Surrogate-model predictions

{"compound": "Fm-3m AcH2(111)/P6_3/mcm Y5Ge3(0001) stack", "method": "ML-predicted r²SCAN+rVV10", "work of separation [J/m²]": 1.45}
{"compound": "Fd-3m PrMg2(100)/Fm-3m MgO(100) stack", "method": "ML-predicted r²SCAN+rVV10", "remark": "this method failed a lab check: work of separation", "work of separation [J/m²]": 0.88}
{"compound": "P-6m2 ZrTe(10-11) on I4/mcm Ta5Ge3(110)", "method": "ML-predicted r²SCAN+rVV10", "work of separation [J/m²]": 3}
{"compound": "P6_3/mmc Be(0001)/I4/mmm Ba2ZnN2(101) stack", "method": "ML-predicted r²SCAN+rVV10", "remark": "this method failed a lab check: work of separation", "work of separation [J/m²]": 0.82}
{"compound": "Fm-3m Ac(111) on P63mc CdS(10-10)", "method": "ML-predicted r²SCAN+rVV10", "remark": "this method failed a lab check: work of separation", "work of separation [J/m²]": 1.56}
{"compound": "Pnma Co2Si(001)/Pnma Sr3GeO(100) stack", "method": "ML-predicted r²SCAN+rVV10", "remark": "this method failed a lab check: work of separation", "work of separation [J/m²]": 1.51}
{"compound": "Pnnm Pd2B(101) on Cmc21 Sr2Nb2O7(010)", "method": "ML-predicted r²SCAN+rVV10", "remark": "this method failed a lab check: work of separation", "work of separation [J/m²]": 0.64}
{"compound": "Pm-3m LaPb3(100)/P-6m2 InSe(0001) stack", "method": "ML-predicted r²SCAN+rVV10", "remark": "this method failed a lab check: work of separation", "work of separation [J/m²]": 0.7}
{"compound": "Cmcm Hf3AlN(001)/I4_1md NbP(101) stack", "method": "ML-predicted r²SCAN+rVV10", "work of separation [J/m²]": 4.71}
{"compound": "R-3m NaLuS2(10-14)/P2_1/c Bi2O3(10-1) stack", "method": "ML-predicted r²SCAN+rVV10", "work of separation [J/m²]": 0.62}
{"compound": "Fm-3m PmPo(100)/Fm-3m SrTe(100) stack", "method": "ML-predicted r²SCAN+rVV10", "remark": "this method failed a lab check: work of separation", "work of separation [J/m²]": 0.89}
{"compound": "Ce(111) on SiC(10−10) (4H structure)", "method": "ML-predicted r²SCAN+rVV10", "remark": "this method failed its lab check", "work of separation [J/m²]": 3.58}
{"compound": "P6_3/mmc Ti2GaN(0001)/Pm-3m HoTl(100) stack", "method": "ML-predicted r²SCAN+rVV10", "work of separation [J/m²]": 3.36}
{"compound": "Fm-3m Cu(110) on Fm-3m RbF(100)", "method": "ML-predicted r²SCAN+rVV10", "remark": "this method failed a lab check: work of separation", "work of separation [J/m²]": 0.42}
{"compound": "Fm-3m PtSn2(111)/P-4m2 AlGaAs2(100) [zincblende (110)] stack", "method": "ML-predicted r²SCAN+rVV10", "remark": "this method failed a lab check: work of separation", "work of separation [J/m²]": 0.91}
{"compound": "Pm-3m TaIr3(110) on P63/mmc Cd(10-10)", "method": "ML-predicted r²SCAN+rVV10", "work of separation [J/m²]": 3.51}